Estimated by a model fitted to DFT

ML-estimated HSE06 run on diamond (C), Ga_C-P_C complex finished: reaction energy gain for Ga_C(0) + P_C(+1) → Ga_C–P_C(+1) = -0.65 eV
estimated HSE06 run on α-Al2O3 [R-3c], Br on the O sublattice and interstitial Li on neighbouring sites finished: fixed-charge binding energy (q = 0) = 1.24 eV
surrogate HSE06 run on zinc-blende GaAs, complex of C at an interstitial site and substitutional N on the As site at nearest-neighbour separation finished: pair binding energy at total charge +1 = 1.24 eV
ML-estimated HSE06 run on silicon, interstitial Li next to interstitial Mn finished: fixed-charge binding energy (q = +2) = -0.04 eV
ML-estimated HSE06 run on ferroelectric orthorhombic HfO2, 1NN complex of O substituting for Hf with the Lu_Hf substitutional defect finished: binding energy (positive if they attract) (Fermi level at the conduction band's bottom) = -0.14 eV
ML-HSE06 run on wurtzite GaN, Na on Ga's site next to Zn on Ga's site finished: binding energy (positive if they attract) (Na_Ga(-1) + Zn_Ga(-1) → Na_Ga–Zn_Ga(-2)) = -0.09 eV
ML-predicted HSE06 run on β-Si3N4, Mg occupying one Si site in the first coordination shell of Lu on the Si sublattice finished: complex binding energy, Lu_Si(0) + Mg_Si(0) → Lu_Si–Mg_Si(0) = 1.17 eV
ML-HSE06 run on zinc-blende SiC, substitutional F on the Si site directly beside P at a site normally held by Si finished: binding energy of the complex formed via F_Si(0) + P_Si(+1) → F_Si–P_Si(+1) = 0.7 eV
estimated HSE06 run on β-Ga2O3, Cl_O substitution paired with a F_i interstitial finished: complex binding energy with E_F at the host's own trapped hole's level = 0.04 eV